Surrogate-model predictions for possibly hypothetical materials.

Pd2Si (11−21) (Fe2P type) covered by Sb (0001); ML-r²SCAN+rVV10 (remark: this method failed a lab check); interfacial cleavage energy 1.16 J m-2
Hf2Ni8CdP [Pmmm]; ML-GGA-PBEsol; G-modulus 82 GPa
Mg3BeSe4 [I-42m]; ML-r²SCAN+rVV10; Tr(κL)/3 of the isotopically pure material at 300 K (BTE, r2SCAN functional) 19.0 W m-1 K-1
Cu2HfS2Se [P1], interstitial H, in the growth that favours it most; ML-r²SCAN with HSE06 band edges (remark: further charges may be stable); energy of defect formation with the Fermi level at the gap centre 1.71 eV
Ba2CaO3 [P-3m1], Ca-site vacancy (V_Ca), under the most favorable growth conditions for the defect; ML-r²SCAN with HSE06 band edges (remark: further charges may be stable); energy of defect formation with the Fermi level at the gap centre 0.71 eV
BaSr2Si2O7 [Cmcm], (110) surface, from the bulk band edges; ML-r²SCAN; ionisation energy 5.65 eV
Zn0.5625Cd0.4375S0.125Se0.875/InAs heterojunction, pseudomorphic on InP(001); ML-HSE06 with spin–orbit coupling (remark: this method failed a lab check); valence-band offset (Zn0.5625Cd0.4375S0.125Se0.875 minus InAs) -0.99 eV
RaLa2ZnSe5 [I4/mcm], La-on-Ra antisite (La_Ra), under the most favorable growth conditions for the defect; ML-r²SCAN with HSE06 band edges (remark: further charges may be stable); energy of defect formation with the Fermi level at the gap centre 0.15 eV
Tl (10-10)/BiOI monolayer; ML-r²SCAN+rVV10; Wad (unrelaxed) 0.32 J m-2
Zn2(SeS4)(TeS3) [P2_1]; ML-r²SCAN; valence-band hole effective mass 1.96 m₀
Pt2O [Pnma], (001) surface; ML-r²SCAN; electron work function 6.11 eV
Mg2Zn3Se5 [I-4m2]; ML-r²SCAN+rVV10; average electron effective mass 0.177 m₀
Nb2O5 (001) on top of Rb2Te (111); ML-r²SCAN+rVV10 with HSE06 band edges; valence-band offset (Nb2O5 minus Rb2Te) -3.61 eV
SrAlMg4Zr2 [P-4m2]; ML-r²SCAN; plasma frequency 2.86 eV
KBr (100) on top of ZnP2 (001); ML-r²SCAN+rVV10 with HSE06 band edges; valence-band offset (KBr minus ZnP2) -2.46 eV
CaH2 (011) covered by Nb3Se4 (10-10); ML-r²SCAN+rVV10 with HSE06 band edges (remark: this method failed a lab check); electron injection barrier 1.45 eV
AgGaSe2 [R-3m]; ML-r²SCAN; formation enthalpy -0.32 eV/atom
K3NaTl2Cl6 [C2/m]; ML-r²SCAN+rVV10; average electron effective mass 0.71 m₀
Ca3Nd2Cd4Pd14 [I4/m]; ML-r²SCAN; G-modulus 33.6 GPa
LaGaO3 [R-3], O vacancy; ML-r²SCAN with HSE06 band edges (remark: further charges may be stable); ε(+1/0) − Ev 3.60 eV
In0.8125Al0.1875As0.4375Sb0.5625/InSb heterojunction, pseudomorphic on GaSb(001); ML-HSE06 with spin–orbit coupling (remark: this method failed a lab check); valence-band offset (In0.8125Al0.1875As0.4375Sb0.5625 minus InSb) -0.50 eV
LaGe(100) slab [I4_1/a]; ML-r²SCAN; E_surf 0.87 J m-2
LiCu2 [I4/mmm]; ML-PBEsol with spin–orbit coupling; room-temperature resistivity 4.22 micro-ohm cm
LaAlO3 (10−14) (rhombohedral perovskite type) covered by Bi (0001); ML-r²SCAN+rVV10 with HSE06 band edges; electron injection barrier 1.85 eV